Estimates for ideal, clean interfaces

estimated r²SCAN+rVV10 predicts that R-3c Ti2O3(0001) on R-3 ZnGeO3(0001) (remark: this method failed a lab check: work of separation) has a work of separation of 2.77 J/m2.
estimated r²SCAN+rVV10 predicts that Pnma IrGe(011) on P-421c Pd4S(110) has a work of separation of 3.13 J/m2.